At the ML-HSE06 level, cubic vacancy-ordered double perovskite Rb2SnI6 shows an ion-clamped dielectric constant of 4.41.

At the ML-PBE0 level, BaBO3 (#62) shows an ε(0) of 8.1.

According to ML-r2SCAN with HSE06 band edges, Nb on the Zn site in Sr9Nb2Zn4O14 (#12) (in the growth that favours it most) (remark: further charges may be stable) has a defect formation energy at mid-gap of 2.65 eV.

At the ML-r2SCAN+rVV10 with HSE06 band edges level, the NiSi2(110)/monolayer InSe contact (remark: this method failed a lab check) shows a ΦBn of 0.52 eV.

At the ML-r2SCAN level, the (0001) surface of Zr2SiCoS2 (P63/mmc) shows a work function Φ of 5.35 eV.

According to ML-HSE06, K4AgNp3O12 (Im-3m) has an estimated E_gap of 2.53 eV.

At the ML-r2SCAN+rVV10 level, amorphous La83Al17 oxynitride with 32% N (remark: a learned potential made the glass) shows a ΔE_form of -2.84 eV per atom.

At the ML-r2SCAN+rVV10 level, the Y4C5(010)/TiN(100) interface (remark: this method failed a lab check) shows an interface separation energy of 1.80 J/m^2.

At the ML-r2SCAN level, a Mg2CoRhGe2(11-1) slab (#11) shows a work function Φ of 3.91 eV.

At the ML-HSEsol level, Sr4Mg3Zn2Hg3P8 (#119) shows an ε(0) of 22.1.

At the ML-r2SCAN with HSE06 band edges level, C substituting for O in SrSeO3 (#11) (remark: further charges may be stable) shows a charge-state transition level (0/1-) referenced to the VBM of 3.45 eV.

According to ML-r2SCAN, a neutral vacant Zn site in SrRh2Zn2B (#123) (Zn-rich) has a ΔEf of 1.76 eV.